Surrogate-model predictions

Calculations on the 0 state of interstitially diffusing S in Y2O3 [Ia-3] (bixbyite) with ML-predicted HSE06 yield a hopping barrier for long-range diffusion of 1.4 eV.
Calculations on Cu(i), q = +2 in silicon with estimated HSE06 yield a migration energy of 0.43 eV.
Calculations on interstitial Ru atoms with charge +2 in ZnTe (zinc-blende) with surrogate r2SCAN yield a hopping barrier for long-range diffusion of 1.01 eV.
With ML-r2SCAN, we obtain for He in interstitial configuration in charge state 0 in zinc-blende InP a kinetic barrier to long-range diffusion of 0.87 eV.
With ML-HSE06, we obtain for the Cd_Hf-V_Hf pair in the -6 charge state in HfO2 (monoclinic) a migration barrier of 2.53 eV.
Calculations on interstitially diffusing Pt, q = +2 in rhombohedral YOF with ML-HSE06 yield a long-range migration barrier of 2.12 eV.
Calculations on Mn interstitial in the 0 charge state in GeO2 [P42/mnm] (rutile) with estimated HSE06 yield a migration barrier of 0.47 eV.
Calculations on Sn_i with charge +2 in TiO2 [P42/mnm] (rutile) with ML-r2SCAN yield a migration barrier of 1.31 eV.
With estimated HSE06, we obtain for Zr in interstitial configuration in charge state +1 in zinc-blende ZnSe a hopping barrier for long-range diffusion of 1.52 eV.
Calculations on vacancy-mediated P diffusion in AlAs [F-43m] (zinc-blende, on As's site, paired with a vacancy of As, charge -3) with ML-predicted HSE06 yield a migration barrier of 2.72 eV.
Calculations on Fe migration by the interstitial mechanism in WSe2 [P63/mmc] (bulk 2H, charge +1) with ML-predicted HSE06 yield a hopping barrier for long-range diffusion of 0.85 eV.
With ML-estimated r2SCAN, we obtain for the +2 state of interstitially diffusing Co in CdTe [F-43m] (zinc-blende) a migration barrier of 0.43 eV.
With estimated r2SCAN, we obtain for He_int in the +2 charge state in Al2O3 (corundum) an activation energy for migration of 2.77 eV.
With estimated r2SCAN, we obtain for N migration by the interstitial mechanism in LaAlO3 [R-3c] (rhombohedral, charge -1) a long-range migration barrier of 1.32 eV.
With estimated HSE06, we obtain for the +3 state of mobile interstitial N in fluorite CaF2 a hopping barrier for long-range diffusion of 1.01 eV.
Calculations on Si_Co bound to a nearest-neighbour Co vacancy in hcp Co with ML-predicted r2SCAN yield a hopping barrier for long-range diffusion of 0.81 eV.